Formula; Symmetry; System; Method; Remark; Result
Pm-3m Ti3InN(111)/Pa-3 PdBi2(111); -; -; ML-r2SCAN+rVV10; this method failed a lab check; ideal work of separation 2.51 J/m2
monolayer MoSSe (Se side down) on NbSe2; -; -; ML-r2SCAN+rVV10; -; energy per unit area to separate the interface into unrelaxed slabs 0.32 J/m2
Ba1 Be1 O2; I-42d; -; ML-r²SCAN; -; effective mass of holes 2.06 mₑ
Fe3 O6 Sc1; Ia-3; -; ML-r²SCAN; -; shear modulus 79 GPa
Ga1 P3 Rh3; Cmmm; -; ML-LDA; -; shear modulus 55 GPa
Ag2 Ni9 Pd1; P4/mmm; -; ML-r²SCAN; -; B0 181 GPa
N2 O1 W1 Zn1; P1; Ni substituting for Zn (Ni_Zn); ML-r2SCAN with HSE06 band edges; further charges may be stable; trap level Et − Ev (0/−) 1.93 eV
B4 Nb1 Y1; P6/mmm; -; ML-r²SCAN; -; shear modulus 222 GPa
C; P63/mmc; dilute substitutional B impurity (B_C); ML-r2SCAN+rVV10; -; heat of solution ΔH_sol from the pure element 1.04 eV
Na4 O5 Te1; I4/m; native Na interstitial (Na_i), in the growth that favours it most; ML-r2SCAN with HSE06 band edges; further charges may be stable; ΔHf (EF = E_VBM + Eg/2) 0.78 eV
Fm-3m Pd(110) on I-42d CoAsN2(100); -; -; ML-r2SCAN+rVV10 with HSE06 band edges; this method failed a lab check; barrier height ΦBn 1.20 eV
YVO4; I41/a; Ba on Y's site; an ML model of the study of a defect (r2SCAN, against HSE06's band edges); further charges may be stable; mid-gap defect formation energy in the most favourable chemical-potential limit 1.68 eV